ML estimates for known or invented materials (not simulated directly).

At the ML-r²SCAN+rVV10 level, strontium (10-10) on LaZn (100), fit 3 (remark: this method failed a lab check) shows an interface separation energy of 1.58 J/m².